Estimated by a model fitted to DFT

crystal; case; functional; remark; transition level above valence band (0/-1) [eV]
monoclinic HfO2; lithium on the hafnium site paired with an extra, interstitial cobalt atom; ML-estimated HSE06; shallow levels aren't counted; 2.15